These calculated values have been blurred a little, so none is exact.

According to approximate r2SCAN+rVV10 with HSE06 band edges, the ΔEv (Mg3NF3 relative to CaIn2P2) for the Mg3NF3(100)/CaIn2P2(10-10) heterointerface equals -4.45 eV.
The approximate PBE0 functional places the ε(0/+1) − Ev for Ge on Ga's site next to Zn on Ga's site in beta-Ga2O3 (C2/m) at about 0.84 eV.
For the ZrMo2(100)/orthorhombic BaTiO3(010) interface (remark: this method failed a lab check: a barrier's change between two metals on one substrate), the p-type Schottky barrier height at the approximate r2SCAN+rVV10 with HSE06 band edges level of theory is about 3.1 eV.
The entry for the junction between GaAs and Si0.03125Ge0.90625Sn0.0625, coherently strained to (110)-oriented Ge records the approximate HSE06+SOC ΔEv (GaAs relative to Si0.03125Ge0.90625Sn0.0625) as -0.6 eV.
Approximate hybrid DFT (HSE06) predicts the pair binding energy (positive = bound) for Fermi energy at the conduction band edge for Be on B's site next to interstitial H in h-BN (P63/mmc) to be about -0.20 eV.
Here the max. ETS over solute jumps for vacancy-assisted diffusion of substitutional O on C sites in 4H-silicon carbide (charge state 0) is given by approximate hybrid DFT (HSE06) as 2.8 eV.
For vacancy-assisted diffusion of substitutional Fe on Al sites in AlAs (aluminum arsenide) (charge state -3, unpaired electrons: 5), approximate hybrid DFT (HSE06) gives the migration barrier in all three dimensions as 1.81 eV.
Going by approximate PBE0, the pair binding energy (positive = bound) for Si_Hf′′ + Ta_Hf′′′′′ ⇌ (Si_Hf–Ta_Hf)′′′′′′′ for a Ta–Si defect pair (Ta_Hf–Si_Hf) in orthorhombic HfO2 (hafnium oxide) (Pca21) (remark: some electrons of Si_Hf–Ta_Hf(-7) may be the host's own; Si_Hf–Ta_Hf(-7) may not be converged; some electrons of Ta_Hf(-5) may be the host's own; Ta_Hf(-5) may not be converged) should be -0.9 eV.
